Within ML-r²SCAN, amorphous FeCrB (atomic ratio Fe:Cr:B = 68:26:6) (remark: a learned potential made the glass) is found to have a formation energy of 0.2 eV atom⁻¹.
Within ML-r²SCAN+rVV10, amorphous Ge–Zn–O (27.8 at.% Ge, 8.3 at.% Zn and 63.9 at.% O) (remark: a learned potential made the glass) is found to have a formation energy of -1.7 eV atom⁻¹.
Within ML-r²SCAN+rVV10, amorphous Ta–Bi–Na–Al–O (18 at.% Ta, 10.5 at.% Bi, 3.1 at.% Na, 2.4 at.% Al and 66 at.% O) (remark: a learned potential made the glass) is found to have a formation energy of -2.6 eV atom⁻¹.
Within ML-r²SCAN+rVV10, amorphous La–Hf–Al–Y–O (16.5 at.% La, 8.4 at.% Hf, 7.3 at.% Al, 6.1 at.% Y and 61.7 at.% O) (remark: a learned potential made the glass) is found to have a formation energy of -3.7 eV atom⁻¹.
Within ML-r²SCAN+rVV10, amorphous Al–Y–O (36 at.% Al, 4 at.% Y and 60 at.% O) (remark: a learned potential made the glass) is found to have a formation energy of -3.3 eV atom⁻¹.
Within ML-r²SCAN+rVV10, amorphous Hf–Al–Ti–O (27.3 at.% Hf, 4.8 at.% Al, 2 at.% Ti and 65.9 at.% O) (remark: a learned potential made the glass) is found to have a formation energy of -3.6 eV atom⁻¹.
amorphous As64P6Te30 was studied in ML-r²SCAN+rVV10 (remark: a learned potential made the glass), where its formation energy equals 0.1 eV atom⁻¹.
amorphous La–Ti–O (26.4 at.% La, 11.3 at.% Ti and 62.3 at.% O) was studied in ML-r²SCAN+rVV10 (remark: a learned potential made the glass), where its formation energy equals -3.7 eV atom⁻¹.
Within ML-r²SCAN+rVV10, amorphous Sn71Mo29 oxide (remark: a learned potential made the glass) is found to have a formation energy of -1.9 eV atom⁻¹.
Within ML-r²SCAN+rVV10, amorphous Ba19Se78Te3 (remark: a learned potential made the glass) is found to have a formation energy of -0.5 eV atom⁻¹.
Within ML-r²SCAN+rVV10, amorphous Ca55Zr32Ta13 oxide (remark: a learned potential made the glass) is found to have a formation energy of -3.4 eV atom⁻¹.
amorphous Ga–In–O (25.6 at.% Ga, 14.4 at.% In and 60 at.% O) was studied in ML-r²SCAN+rVV10 (remark: a learned potential made the glass), where its formation energy equals -1.9 eV atom⁻¹.
Within ML-r²SCAN+rVV10, amorphous Sc–Ba–O (23 at.% Sc, 21.2 at.% Ba and 55.8 at.% O) (remark: a learned potential made the glass) is found to have a formation energy of -3.4 eV atom⁻¹.
Within ML-r²SCAN+rVV10, amorphous Ti–Ta–Ge–O (15.9 at.% Ti, 8.9 at.% Ta, 7 at.% Ge and 68.2 at.% O) (remark: a learned potential made the glass) is found to have a formation energy of -2.9 eV atom⁻¹.
amorphous GeTeSe (atomic ratio Ge:Te:Se = 44:39:17) was studied in ML-r²SCAN+rVV10 (remark: a learned potential made the glass), where its formation energy equals 0.0 eV atom⁻¹.
amorphous La65Ta35 oxide was studied in ML-r²SCAN+rVV10 (remark: a learned potential made the glass), where its formation energy equals -3.6 eV atom⁻¹.
Within ML-r²SCAN+rVV10, amorphous Sb30Si24Ge14Se32 (remark: a learned potential made the glass) is found to have a formation energy of 0.0 eV atom⁻¹.
amorphous Si–B–Sr–Al–O (22.5 at.% Si, 5.8 at.% B, 4.4 at.% Sr, 3.6 at.% Al and 63.6 at.% O) was studied in ML-r²SCAN+rVV10 (remark: a learned potential made the glass), where its formation energy equals -3.0 eV atom⁻¹.
Within ML-r²SCAN+rVV10, amorphous Ti69Ni31 oxide (remark: a learned potential made the glass) is found to have a formation energy of -2.9 eV atom⁻¹.
Within ML-r²SCAN+rVV10, amorphous Hf–Si–O–N (29.9 at.% Hf, 8.4 at.% Si, 31.4 at.% O and 30.2 at.% N) (remark: a learned potential made the glass) is found to have a formation energy of -2.5 eV atom⁻¹.
amorphous La54Nb38Y8 oxide was studied in ML-r²SCAN+rVV10 (remark: a learned potential made the glass), where its formation energy equals -3.5 eV atom⁻¹.
amorphous Ti–Ga–O (23.9 at.% Ti, 11.3 at.% Ga and 64.8 at.% O) was studied in ML-r²SCAN+rVV10 (remark: a learned potential made the glass), where its formation energy equals -2.9 eV atom⁻¹.
amorphous Zr48Ni52 was studied in ML-r²SCAN (remark: a learned potential made the glass), where its formation energy equals -0.3 eV atom⁻¹.
amorphous TiCaGeO (atomic ratio Ti:Ca:Ge:O = 27:19:40:14, 2.592 g/cm3) was studied in ML-r²SCAN+rVV10 (remark: a learned potential made the glass), where its formation energy equals -0.9 eV atom⁻¹.
amorphous Ti52Lu28Si20 oxide was studied in ML-r²SCAN+rVV10 (remark: a learned potential made the glass), where its formation energy equals -3.4 eV atom⁻¹.
Within ML-r²SCAN, amorphous CoTaB (atomic ratio Co:Ta:B = 65:21:14) (remark: a learned potential made the glass) is found to have a formation energy of 0.0 eV atom⁻¹.
Within ML-r²SCAN+rVV10, amorphous C43H57 at 1.579 g/cm³ (remark: a learned potential made the glass) is found to have a formation energy of 0.0 eV atom⁻¹.
Within ML-r²SCAN+rVV10, amorphous Al86Lu14 oxynitride with 50% N (remark: a learned potential made the glass) is found to have a formation energy of -2.3 eV atom⁻¹.
amorphous Al70Zr27Hf3 oxide was studied in ML-r²SCAN+rVV10 (remark: a learned potential made the glass), where its formation energy equals -3.4 eV atom⁻¹.
amorphous Ge16Se58S26 was studied in ML-r²SCAN+rVV10 (remark: a learned potential made the glass), where its formation energy equals -0.1 eV atom⁻¹.
amorphous Ge50Hf35Ta15 oxide was studied in ML-r²SCAN+rVV10 (remark: a learned potential made the glass), where its formation energy equals -2.6 eV atom⁻¹.
amorphous Sb67In2Se18Te13 was studied in ML-r²SCAN+rVV10 (remark: a learned potential made the glass), where its formation energy equals 0.0 eV atom⁻¹.